Machine-learning estimates, not calculations

- cubic MgO (magnesium oxide) (Fm3̄m), complex of nitrogen replacing oxygen and potassium at an interstitial site: estimated HSE06 hybrid DFT (remark: shallow levels aren't counted) transition level ε(2+/+) measured from the VBM 0.66 eV
- monoclinic InGaZnO₄ (IGZO) (P2/m), complex of hafnium replacing gallium and titanium replacing gallium, alloy with ordered site occupancy: ML-predicted HSE06 hybrid DFT pair binding energy (neutral defects, energy released on pairing) -0.14 eV
- 3C-silicon carbide (F4̄3m), diffusion of the K(C)-Vac(C) complex, q=+1: ML-estimated r2SCAN meta-GGA migration barrier 5.06 eV
- alpha-quartz SiO2 (P3221), interstitial Cr next to interstitial H: ML-predicted HSE06 hybrid DFT (remark: shallow levels aren't counted) transition level ε(0/−) measured from the VBM 6.6 eV
- 2H-MoS2 (P63/mmc), P on S's site next to Zn on Mo's site: ML-HSE06 hybrid DFT pair binding energy (E_F at the CBM, energy released on pairing) -0.99 eV
- beta-silicon nitride, complex of indium replacing silicon and carbon at an interstitial site: estimated HSE06 hybrid DFT pair binding energy (E_F at the CBM, energy released on pairing) -0.83 eV
- monoclinic hafnium oxide (P2₁/c), complex of tellurium replacing oxygen and titanium replacing hafnium: ML-predicted HSE06 hybrid DFT (remark: shallow levels aren't counted) transition level ε(2+/0) measured from the VBM 2.06 eV
- wurtzite beryllium oxide (P6₃mc), diffusion of the Te(O)-Vac(O) complex, q=0: estimated r2SCAN meta-GGA migration barrier 4.98 eV
- monoclinic ordered Hf₀.₅Zr₀.₅O₂ (Pc), complex of germanium replacing zirconium and nitrogen replacing oxygen, alloy with ordered site occupancy: surrogate HSE06 hybrid DFT (remark: shallow levels aren't counted) transition level ε(3+/+) measured from the VBM 2.03 eV
- zinc-blende GaAs (F-43m), Ca on Ga's site next to P on As's site: surrogate HSE06 hybrid DFT pair binding energy (Ca(Ga)⁻ + P(As)⁰ ⇌ (Ca(Ga)–P(As))⁻, energy released on pairing) 0.18 eV
- bixbyite indium oxide, complex of boron replacing indium and nitrogen at an interstitial site: ML-estimated HSE06 hybrid DFT (remark: shallow levels aren't counted) transition level ε(3+/2+) measured from the VBM 0.7 eV
- theta-alumina, complex of calcium replacing aluminum and chlorine at an interstitial site: ML-estimated HSE06 hybrid DFT pair binding energy (Ca(Al)⁻ + Clᵢ⁺ ⇌ (Ca(Al)–Clᵢ)⁰, energy released on pairing) 1.12 eV